The numbers that follow are not calculations or measurements: all are machine-learned estimates of what the specified method would give. Some random noise has been added.

Estimated HSE06 hybrid DFT puts the sequential binding energy (energy with which the preformed neutral cluster holds one further neutral interstitial) for the Ag_i defect trapped by a cluster of one Sn substituted next to a vacancy in α-Ge at about 3.28 eV.
Evaluating the interfacial work of separation (both surfaces relaxed, impurity retained by the one that binds it more strongly) for an interface holding a sheet density of 5.9e14 F atoms per cm² between CuPd (110) and rutile-structured IrO2 (100) (remark: not checked against measurements) with estimated r2SCAN meta-GGA gives 1.7 J/m^2.
This section concerns the vacancy-carbon pair (V(O)–C(O)) in anatase TiO₂, whose binding energy (positive if they attract) (between neutral defects) in estimated HSE06 hybrid DFT is about 2.2 eV.
For the Tl (0001)/Zr-terminated 211 MAX-structured Zr2SnC (0001) interface with 0.86 ML of N (remark: not checked against measurements), the estimated r2SCAN meta-GGA work of separation (relaxed, with the impurity staying on whichever surface gives the lower energy) is about 0.20 J/m^2.
Estimated r2SCAN meta-GGA puts the relaxed work of adhesion for Ag (111)/delafossite-structured PtCoO2 (01-12) with H at 10.4 atoms per nm² between film and substrate (remark: not checked against measurements) at 0.98 J/m^2.
The estimated r2SCAN meta-GGA result for the best-site segregation energy of the Li/SiGe (110) interface with the Al_i defect (remark: an idealized interface) is -1.6 eV.
The short answer is that the estimated HSE06 hybrid DFT cumulative binding energy for the dopant-decorated vacancy Se2As2V in diamond-cubic germanium (remark: all defects neutral) is about 7.7 eV.
